Estimated by a model fitted to DFT

At the ML-predicted r²SCAN+rVV10 level, the Zr (0001)/Si2N2O (010) (sinoite structure) interface (remark: this method failed its lab check) shows a work of separation of 3.1 J/m². According to ML-predicted r²SCAN+rVV10, Cmce CoGe2 (201) with a P6_3/mmc V2GaC (0001) overlayer has a work of separation of 4.4 J/m². According to ML-predicted r²SCAN+rVV10, P4/nmm SnO (001) with an I4/mmm CaO2 (001) overlayer has a work of separation of 0.8 J/m². At the ML-predicted r²SCAN+rVV10 level, I-42d CdSiAs2 (110) with an Im-3m Fe (110) overlayer (remark: this method failed a lab check: work of separation) shows a work of separation of 2.4 J/m².